{"compound": "trigonal KAsV2O8", "space_group": "P-3", "method": "ML-r2SCAN shifted to the HSE06 gap", "absorption threshold for vertical transitions at α = 10 μm⁻¹ [eV]": 4.6}
{"compound": "monoclinic silver tin telluride (AgSnTe3)", "space_group": "Cc", "method": "ML-r2SCAN+rVV10 shifted to the HSE06 gap", "absorption threshold for vertical transitions at α = 10 μm⁻¹ [eV]": 1.3}
{"compound": "orthorhombic cesium tantalum rhodium sulfide (Cs2TaRhS4)", "space_group": "Fddd", "method": "ML-r2SCAN+rVV10 shifted to the HSE06 gap", "absorption threshold for vertical transitions at α = 10 μm⁻¹ [eV]": 2.2}
{"compound": "CaZnAl2O5", "space_group": "C2", "method": "ML-r2SCAN shifted to the HSE06 gap", "absorption threshold for vertical transitions at α = 10 μm⁻¹ [eV]": 6.5}
{"compound": "monoclinic VPPt2O7", "space_group": "Cc", "method": "ML-r2SCAN+U shifted to the HSE06 gap", "absorption threshold for vertical transitions at α = 10 μm⁻¹ [eV]": 2.2}
{"compound": "cubic Cs6K4NaRhCl14", "space_group": "Fm-3m", "method": "ML-r2SCAN+rVV10 shifted to the HSE06 gap", "absorption threshold for vertical transitions at α = 10 μm⁻¹ [eV]": 5.4}
{"compound": "C6H16Cl2N2O3", "space_group": "P21/c", "method": "ML-r2SCAN+rVV10 shifted to the HSE06 gap", "absorption threshold for vertical transitions at α = 10 μm⁻¹ [eV]": 7.2}
{"compound": "orthorhombic potassium beryllium selenide (K2BeSe2)", "space_group": "Ibam", "method": "ML-r2SCAN shifted to the HSE06 gap+SOC", "absorption threshold for vertical transitions at α = 10 μm⁻¹ [eV]": 4.5}
{"compound": "orthorhombic RbK3P2O7", "space_group": "C2221", "method": "ML-r2SCAN shifted to the HSE06 gap", "absorption threshold for vertical transitions at α = 10 μm⁻¹ [eV]": 8.5}
{"compound": "tetragonal strontium calcium fluoride (Sr2CaF6)", "space_group": "I4/mmm", "method": "ML-r2SCAN+rVV10 shifted to the HSE06 gap", "absorption threshold for vertical transitions at α = 10 μm⁻¹ [eV]": 9.9}
{"compound": "monoclinic strontium dysprosium silver selenide (Sr2DyAg5Se6)", "space_group": "C2/m", "method": "ML-r2SCAN+rVV10 shifted to the HSE06 gap", "absorption threshold for vertical transitions at α = 10 μm⁻¹ [eV]": 2.9}
{"compound": "B2O2S", "space_group": "R-3c", "method": "ML-r2SCAN shifted to the HSE06 gap", "absorption threshold for vertical transitions at α = 10 μm⁻¹ [eV]": 5.4}
{"compound": "CaGa2AlON3", "space_group": "P63mc", "method": "ML-r2SCAN shifted to the HSE06 gap", "absorption threshold for vertical transitions at α = 10 μm⁻¹ [eV]": 4.7}
{"compound": "cubic SbBiF6", "space_group": "Fm-3m", "method": "ML-r2SCAN shifted to the HSE06 gap+SOC", "absorption threshold for vertical transitions at α = 10 μm⁻¹ [eV]": 4.0}
{"compound": "orthorhombic Te6O11Br2", "space_group": "Cmcm", "method": "ML-r2SCAN+rVV10 shifted to the HSE06 gap", "absorption threshold for vertical transitions at α = 10 μm⁻¹ [eV]": 4.2}
{"compound": "rhombohedral sodium zinc arsenide (Na4ZnAs2)", "space_group": "R-3m", "method": "ML-r2SCAN+rVV10 shifted to the HSE06 gap", "absorption threshold for vertical transitions at α = 10 μm⁻¹ [eV]": 2.6}
{"compound": "triclinic BaYGeO6", "space_group": "P-1", "method": "ML-r2SCAN shifted to the HSE06 gap", "absorption threshold for vertical transitions at α = 10 μm⁻¹ [eV]": 4.8}
{"compound": "triclinic Cs2MgTl2ZnAu2Se8", "space_group": "P-1", "method": "ML-r2SCAN+rVV10 shifted to the HSE06 gap", "absorption threshold for vertical transitions at α = 10 μm⁻¹ [eV]": 2.1}
{"compound": "orthorhombic SrSnSi2O6", "space_group": "Cmcm", "method": "ML-r2SCAN shifted to the HSE06 gap", "absorption threshold for vertical transitions at α = 10 μm⁻¹ [eV]": 5.2}
{"compound": "cubic BaHf3O4F6", "space_group": "Fm-3m", "method": "ML-r2SCAN shifted to the HSE06 gap", "absorption threshold for vertical transitions at α = 10 μm⁻¹ [eV]": 7.8}
{"compound": "tetragonal Na4GeO5", "space_group": "I4", "method": "ML-r2SCAN shifted to the HSE06 gap", "absorption threshold for vertical transitions at α = 10 μm⁻¹ [eV]": 5.1}
{"compound": "orthorhombic strontium hafnium fluoride (Sr5Hf3F22)", "space_group": "P21212", "method": "ML-r2SCAN shifted to the HSE06 gap", "absorption threshold for vertical transitions at α = 10 μm⁻¹ [eV]": 9.6}
{"compound": "monoclinic zinc manganese vanadium oxide (ZnMnV4O12)", "space_group": "C2", "method": "ML-r2SCAN+U shifted to the HSE06 gap", "absorption threshold for vertical transitions at α = 10 μm⁻¹ [eV]": 3.1}
{"compound": "monoclinic Rb3(HF)2(HSO4)(SO4)", "space_group": "C2", "method": "ML-r2SCAN shifted to the HSE06 gap", "absorption threshold for vertical transitions at α = 10 μm⁻¹ [eV]": 9.5}